# Output of a DFT surrogate for real and hypothetical materials (not calculations)

Task: estimate the ML-r2SCAN+rVV10 result for bilayer Ca2CuO2I2 (remark: this method failed a lab check).
Answer: work of separation 0.254 J/m²

Q: What does ML-r2SCAN+rVV10 with HSE06 band edges give for P63/mmc Ru(0001) on I-42d CuGaSe2(101) (remark: this method failed a lab check)?
A: The electron barrier is 0.54 eV.